Machine-learning estimates, not calculations

estimated r²SCAN+rVV10 run on I4/mmm In(001) on I41/amd ThCl4(001) (remark: this method failed a lab check: work of separation) finished: work of separation per unit area = 0.3 J m-2
estimated r²SCAN+rVV10 run on film of C2/m Pt₃Si(11-1) on P-3m1 BaMg₂Bi₂(0001) (remark: this method failed a lab check: work of separation) finished: work of separation per unit area = 2 J m-2
estimated r²SCAN+rVV10 run on film of TiAl(101) on Pd₂Si(11−21) (remark: this method has passed no lab check, and failed one on pairs that react) finished: interface separation energy = 3.5 J m-2
estimated r²SCAN+rVV10 run on film of Pm-3m MgAu(100) on P2₁/c ZrO₂(110) (remark: this method failed a lab check: work of separation) finished: work of separation per unit area = 1.4 J m-2